However they are worded, all statements below give machine-learned estimates of the named method's results, not calculations or measurements. Some random noise has been added.

Next is an overlayer of V (110) on Y2O3 (110) with a sheet density of 1.3e15 N atoms per cm² at the buried interface (remark: not checked against measurements), where estimated r2SCAN puts the relaxed adhesion energy (work per area to split the interface, minimized over which surface keeps the impurity) at 1.03 J m-2.
At the estimated r2SCAN+rVV10 level, the work of adhesion (energy per area to part the interface into relaxed surfaces, leaving the impurity where the energy is lower) for Co (0001) on Al-terminated LiAlO2 (101) with N at 0.56 monolayer coverage trapped beneath the film (remark: this method failed a lab check: a work of adhesion's change between two substrates) is 1.1 J m-2.
Estimated r2SCAN+rVV10 predicts the film-substrate work of separation (including relaxation, with the impurity remaining on the surface where it is more stable) for the Cd (0001)/HfC (001) boundary decorated with 2.8e14 atoms/cm² of Al (remark: this method has passed no lab check, and failed one on pairs that react) to be about 1.7 J m-2.
Estimated r2SCAN+rVV10 relaxed work of adhesion for β-silicon nitride-type Si3N4 (10-10) covered first with a sheet density of 9.1e14 B atoms per cm² and then with Pd (111) (remark: this method failed its lab check): about 2.98 J m-2.
The estimated r2SCAN data give the work of separation after relaxation for the Ag (111)/WB (112) junction incorporating O at a coverage of 1/2 ML (remark: not checked against measurements) as 0.6 J m-2.
